crystal; space group; method; remark; result
W(110)/K-terminated KMgF3(001) interface; -; ML-r2SCAN+rVV10 with HSE06 band edges; -; electron injection barrier 5.56 eV
LaSc3Ni8B8Ru2; P-4m2; ML-r2SCAN, quasi-harmonic to first order; -; αV/3 at 300 K (r2SCAN) 8.2 ppm/K
Ni4IrOs3O20; P3m1; ML-r2SCAN+rVV10; -; ΔHf -0.95 eV atom⁻¹
rhombohedral RbSmS2(0001) on top of orthorhombic AlTaO4(010); -; ML-r2SCAN+rVV10; this method failed a lab check; interfacial work of separation 0.24 J/m²